Mn5SnBr12 (manganese tin bromide) (space group C2/m) by ML-HSE -> estimated band gap E_g 3.5 eV
Ac3NaGeS3 (space group Pm-3m), actinium–germanium anti-site defect pair, charge: 0 by ML-r²SCAN -> site-exchange energy for two neighboring atoms 5.8 eV
amorphous Si0.93La0.07OxNy (N/(N+O) = 0.95) by ML-r²SCAN+rVV10 (remark: a learned potential made the glass) -> energy of formation ΔE_f -1.2 eV/atom
MgCa4Si2N6 (space group Fddd) by ML-r²SCAN -> estimated band gap E_g 2.9 eV
Zr2BeBN (space group P63/mmc) by ML-GGA-PBEsol -> electrical resistivity at 300 K 13 μΩ-cm
Hf3CBi(130) surface (space group Cmcm) by ML-r²SCAN -> WF 3.8 eV
HfPd on amorphous HfO2 by ML-r²SCAN (remark: a learned potential made the glass; this method failed a lab check) -> eWF 3.6 eV
Pt2SnVSe6 (space group P3m1) by ML-r²SCAN+rVV10 -> formation energy per atom -0.5 eV/atom
β-Al0.5In0.5GaO3/β-Ga2O3 on β-Al1.25Ga0.75O3(001) by an ML model of a dielectric-dependent hybrid with spin–orbit coupling (remark: this method failed a lab check) -> electron barrier from the first layer into the second layer 0.2 eV
ZrGe/Cd2SeTe(001) contact by ML-r²SCAN -> areal energy density of the interface 0.1 J/m²
junction between β-In0.5Al0.5GaO3 and β-Ga1.25Al0.75O3 on a (001) β-Al0.5Ga1.5O3 substrate by an ML model of a dielectric-dependent hybrid with spin–orbit coupling (remark: this method failed a lab check) -> hole barrier from the first layer into the second layer 0.3 eV
B22Co61Cr17 glass by ML-r²SCAN (remark: a learned potential made the glass) -> energy of formation ΔE_f 0.1 eV/atom
amorphous Ge86Ti14 oxide by ML-HSE (remark: a learned potential made the glass) -> estimated band gap including tail states 4.8 eV
Cs3Al3H16N3Cl6F5 (space group Pnma), H vacancy by ML-r²SCAN with HSE06 band edges (remark: further charges may be stable) -> donor level (+1/0) above E_v 1.9 eV
MgSc2Ti6Te3Pt6(11-20) surface (space group P3m1) by ML-r²SCAN -> specific surface energy 1.5 J/m²
junction between β-Ga1.5Al0.5O3 and β-Al0.5In0.25Ga1.25O3 on a (−201) β-AlGaO3 substrate by an ML model of a dielectric-dependent hybrid with spin–orbit coupling (remark: this method failed a lab check) -> electron barrier from the first layer into the second layer -0.1 eV
S in the Al matrix (T = 800 K) by ML-r²SCAN -> Gibbs energy of GB segregation -1.0 eV
Sr2ZnBiN (strontium zinc bismuth nitride) (space group P21/m), (100) slab, from the bulk band edges by ML-HSE -> VBM depth below vacuum 2.3 eV
Y-Co-Ni compound Y2CoNi9 (space group Immm) by ML-r²SCAN -> estimated band gap E_g 0.0 eV
SrTiIr2O6 (strontium titanium iridium oxide) (space group P63/m) by ML-HSE -> formation energy per atom -1.9 eV/atom
Mo (space group Im-3m), dilute Cu solute by ML-r²SCAN -> enthalpy of solution from the pure element 1.1 eV
Ba2ScNbO6 (barium scandium niobium oxide) (space group C2/m) by ML-r²SCAN -> ε_s 47
Hg3As2O8 (space group Pna21) by ML-r²SCAN -> formation energy per atom -0.9 eV/atom
crystalline Au3HfN4/amorphous HfO2 interface by ML-r²SCAN (remark: a learned potential made the glass; this method failed a lab check) -> eWF 4.4 eV